InGaSe3 (space group P31c) was studied in ML-r²SCAN+rVV10, where its enthalpy of formation equals -0.67 eV per atom.
Within ML-r²SCAN+rVV10, Ba2Bi (space group I4/mmm, #139) is found to have an enthalpy of formation of -1.00 eV per atom.
K3LiHf11S24 (space group P-1) was studied in ML-r²SCAN+rVV10, where its enthalpy of formation equals -1.81 eV per atom.
Cu4AgSnTe12Mo4 (space group R-3m) was studied in ML-r²SCAN+rVV10, where its enthalpy of formation equals -0.14 eV per atom.
Ti4NbRu (space group C2/m) was studied in ML-r2SCAN, where its enthalpy of formation equals -0.24 eV per atom.
Ag2Cu9AuO6 (space group P-3m1, #164) was studied in ML-r²SCAN+U, where its enthalpy of formation equals -0.46 eV per atom.
Within ML-r²SCAN+rVV10, In4Ga3Ag8AsSe16 (space group P2, #3) is found to have an enthalpy of formation of -0.40 eV per atom.
Ag3BiSiO4(CO3) (space group P21/m, #11) was studied in ML-r2SCAN, where its enthalpy of formation equals -1.33 eV per atom.